README: all listed values are machine-learned estimates of what the stated method would give and should not be cited as calculations or measurements. Some random noise has been added.

The entry for germanium containing the silver interstitial attached to a cluster of three Se substituted next to a vacancy records the ML-predicted DFT-HSE06 capture energy (drop in energy on adding one neutral interstitial to the neutral cluster) as 2.0 eV.
The relaxed work of adhesion that ML-predicted r2SCAN+rVV10 assigns to Al(111)/HfC(110) with 7.1 fluorine atoms per square nanometre between film and substrate (remark: this method has passed no lab check, and failed one on pairs that react) is about 2.9 J/m².
The value we adopt for the ML-predicted DFT-HSE06 interstitial detachment energy (cost of moving the added interstitial far from the cluster, all species neutral) of the Ag_i defect attached to a single SnV defect in diamond-cubic Ge (Fd-3m) is about 3.11 eV.
In the case of TiN(001) deposited over titanium at a coverage of 0.14 ML on Zr-ended ZrB2(0001) (remark: not checked against measurements), the relaxed separation work (lower of the values for leaving the impurity on the film or on the substrate) from ML-predicted DFT-r2SCAN is 1.5 J/m².
Q: What is the ML-predicted DFT-r2SCAN dopant segregation energy for a single tellurium atom replacing Si where Ga0.7La0.3O1.5 meets Si(001) (remark: an idealized interface; a learned potential made the glass)? A: about -0.7 eV.
Here the interfacial dopant segregation energy for Lu on SiGe(001) with lithium at an interstitial site at the interface (remark: an idealized interface) is given by ML-predicted DFT-r2SCAN as -0.2 eV.
The ML-predicted DFT-r2SCAN prediction for the interface segregation energy (lowest-energy interface site minus semiconductor bulk site) of a single tantalum interstitial at the junction of NiGe and Si(001) (remark: an idealized interface) is about -2.6 eV.
Going by ML-predicted DFT-HSE06, the sequential binding energy (energy with which the preformed neutral cluster holds one further neutral interstitial) for the Co_i defect added to a vacancy whose nearest neighbours include three C in diamond-cubic Ge should be 3.0 eV.
Using ML-predicted DFT-HSE06, we find that the neutral-pair binding energy for barium at a site normally held by W as a nearest neighbour of the hafnium-on-W substitution in monolayer WS2 is about 0.7 eV.
Estimated binding energy (positive if they attract) (between neutral defects) for the complex formed by a substitutional rhenium impurity and fluorine at an interstitial site in diamond cubic elemental silicon (Fd-3m) (ML-predicted DFT-HSE06): about 1.07 eV.
[ML-predicted DFT-r2SCAN] The best-site segregation energy (interface minus semiconductor interior) for the Fe_i defect at the interface of TiCr2 (relaxed from COD 1525361) on Si(111) (remark: an idealized interface) is -2.8 eV.
According to ML-predicted r2SCAN+rVV10, the work of separation after relaxation for CuPd(110) on La2SiO5(-101) with 6.9e14 chlorine atoms per square centimetre between them (remark: this method failed a lab check: a work of adhesion's change between two substrates) equals 0.6 J/m².
Checked the ML-predicted DFT-HSE06 binding energy (positive if they attract) (between neutral defects) for an Al–Mg defect pair (Alᵢ–Mg_Ga) in zinc-blende GaSb (F-43m) and got 1.54 eV.
